Machine-learning estimates, not calculations

4H-SiC, 1NN complex of Re occupying one C site with N at an interstitial site by estimated HSE06 (remark: shallow levels aren't counted) -> position of the 0/-1 level above the VBM 3.02 eV
monoclinic ZrO2, complex of chlorine on the oxygen site and hafnium in place of one zirconium atom by ML-predicted HSE06 (remark: shallow levels aren't counted) -> thermodynamic charge transition level (0/-1) from the valence band 5.03 eV
corundum (Al2O3), Cl on O's site next to Ge on Al's site by ML-predicted HSE06 (remark: shallow levels aren't counted) -> thermodynamic 0/-1 level above the valence band 7.09 eV
B1 MgO, nearest-neighbor pair of a Na_i interstitial and a Cl interstitial by ML-estimated HSE06 (remark: shallow levels aren't counted) -> position of the +1/0 level above the VBM 3.83 eV
anatase TiO2 in I41/amd, nearest-neighbour configuration of one Ga atom in place of a host Ti atom and a single C atom replacing O by ML-predicted HSE06 (remark: shallow levels aren't counted) -> E(0/-3) − E_VBM 3.44 eV
ZnTe in F-43m, one Mg atom in place of a host Zn atom immediately neighbouring an interstitial Co atom by ML-estimated HSE06 (remark: shallow levels aren't counted) -> +1/0 level, VBM-referenced 2.04 eV
β-Si3N4, Cd on Si's site next to Si on N's site by ML-estimated HSE06 (remark: shallow levels aren't counted) -> thermodynamic 0/-1 level above the valence band 2.82 eV
wurtzite GaN, nearest-neighbor pair of substitutional Lu on the Ga sublattice and C in place of one Ga atom by ML-HSE06 (remark: shallow levels aren't counted) -> position of the +2/+1 level above the VBM 0.35 eV